Formula & Space group & Theory & Static dielectric constant ε$_{0}$ \\
\hline
CrAlCa$_{16}$Si$_{7}$GeO$_{35}$ & P-1, #2 & ML-r2SCAN meta-GGA & 12.3 \\
Ag$_{2}$Y$_{2}$SeS$_{3}$ & Cm, #8 & ML-HSEsol & 15.5 \\
Hg$_{2}$NaBr$_{5}$ & P2$_{1}$/m, #11 & ML-r2SCAN+rVV10 & 14.2 \\
Ag3TaSe3S & R3m & ML-r2SCAN and r2SCAN+rVV10 & 5.24 \\
UTlKO$_{4}$ & I4mm, #107 & ML-r2SCAN and HSE06 & 17.9 \\
LuLiCl$_{4}$ & P2$_{1}$/c, #14 & ML-r2SCAN meta-GGA & 7.7 \\
NbMnMgLaO$_{6}$ & Pc, #7 & ML-r2SCAN+U and HSE06 & 28.4 \\
PaTl$_{5}$Se$_{5}$ & C2/m, #12 & ML-r2SCAN and HSE06 & 26.6 \\
Sr$_{6}$YAlB$_{6}$S$_{18}$ & C2, #5 & ML-r2SCAN meta-GGA & 10.8 \\
LaP3O9·3H2O & P-6 & ML-r2SCANh & 6.30 \\
PbC$_{3}$O$_{7}$ & Cm, #8 & ML-HSE06 hybrid DFT & 11.1 \\
Ba15Ra5Cu4O24 & C2/m & ML-r2SCAN and HSE06 & 26.1 \\
MnMgY$_{2}$O$_{6}$ & P2$_{1}$/c, #14 & ML-r2SCAN+U, with HSE06's ε∞ & 16.6 \\
UCaK$_{2}$S$_{4}$ & P2/m, #10 & ML-r2SCAN and r2SCAN+rVV10 & 10.5 \\
OsCd$_{2}$Ra$_{2}$O$_{2}$F$_{11}$ & Cmc2$_{1}$, #36 & ML-r2SCAN+rVV10 & 9.2 \\
Gd2Cr3O12 & Pba2 & ML-r2SCAN meta-GGA & 8.8 \\
RbCs$_{2}$AsTe$_{3}$ & C2/c, #15 & ML-r2SCAN meta-GGA & 8.5 \\
ordered PoSe$_{0.5}$S$_{1.5}$ & Pm, #6 & ML-r2SCAN meta-GGA & 67 \\
LaFrF$_{4}$ & Pnma, #62 & ML-r2SCAN meta-GGA & 10.3 \\
NiMgBaF$_{6}$ & P-31c, #163 & ML-r2SCAN+U and HSE06 & 6.7 \\
BiMg$_{2}$Cs$_{2}$Sb & P4mm, #99 & ML-r2SCAN and r2SCAN+rVV10 & 11.5 \\
CrAlMgS$_{4}$ & Imma, #74 & ML-r2SCAN and PBEsol+U & 11.0 \\
C2H3MgN8Se2 & P-1 & ML-r2SCAN and r2SCAN+rVV10 & 5.57 \\
Zn2HgOS2 & Cmc21 & ML-r2SCAN and r2SCAN+rVV10 & 12.8 \\